A fitted model's guesses for real and hypothetical materials (not simulated directly):

ML-DD-RSH-CAM run on Ca3Cu2GeF12 (P-4, No. 81), fluorine-on-germanium antisite defect (F_Ge) (remark: further charges may be stable) finished: transition level above valence band (0/-1) = 2.5 eV
ML-r2SCAN with HSE06 band edges run on double perovskite Ba2TmNbO6, substitutional nitrogen on the oxygen site (N_O) (remark: further charges may be stable; 4f levels left out) finished: transition level above valence band (0/-1) = 1.7 eV
ML-HSE06 run on CuAs2O6 (Pmna), interstitial O (remark: further charges may be stable) finished: transition level above valence band (0/-1) = 2.4 eV
ML-HSE06 run on LiBeN (P21/c, No. 14), substitutional copper on the beryllium site (Cu_Be) (remark: further charges may be stable) finished: transition level above valence band (0/-1) = 1.9 eV